ML estimates.

compound, space group, method, no(589 nm)
trigonal Cs2KBi2Br9, "P321, #150", ML-r2SCAN shifted to the HSE06 gap with spin–orbit coupling, 2.32